Surrogate-model predictions for materials that may not exist

an ML model of a dielectric-dependent hybrid + spin-orbit coupling predicts that the KTaO3/LaAlO3 interface, (001) orientation, at the in-plane lattice constant of SrTiO3 (remark: this method failed a lab check) has a hole barrier from the first layer into the second of -0.2 eV. ML-DFT-r2SCAN gives the (114) surface of SrCa3Sc2Sb2O12 (space group P1) a surface energy of 1.5 J/m². ML-DFT-r2SCAN predicts that the V_Ba (q = 0) defect in BaSrNb2O7 (space group Immm, #71) (Ba-rich chemical potentials) has a formation energy of 10.0 eV. ML-DD-RSH-CAM with spin-orbit coupling predicts that AgScTe2 (space group P-42_1m, #113) has an estimated band gap of 1.0 eV. ML-r²SCAN+rVV10 with HSE06 band edges predicts that the Mg_In defect in InAlSb2 (space group R3m, #160) (remark: further charges may be stable) has a transition level above valence band (0/-1) of 0.0 eV. ML-GW (G₀W₀@r²SCAN) gives RbCuIn2Bi4 (space group I-4, #82) an estimated band gap of 0.2 eV. ML-DFT-r2SCAN gives Cu with Ga in solid solution (750 K) a free energy of segregation to grain boundaries of -0.2 eV. ML-r²SCAN+rVV10 with HSE06 band edges gives monolayer PdSe2 supported on Pb (110) (remark: this method failed a lab check) an electron barrier of 0.7 eV. ML-r²SCAN+rVV10 predicts that a film of WN (0001) on CuInS2 (101) (remark: this method failed a lab check) has a work of separation of 3.0 J/m². ML-DFT-HSE06 predicts that HfTi3Cd4N8 (space group P2_1/c, #14) has an estimated band gap of 2.2 eV. ML-DFT-r2SCAN gives the crystalline NbAlN2/a-HfO2 interface (remark: a learned potential made the glass) a unrelaxed work of separation of 2.9 J/m². ML-r²SCAN+rVV10 with HSE06 band edges predicts that monolayer GaSe supported on Bi (01-12) (remark: this method failed a lab check) has an electron barrier of 0.8 eV.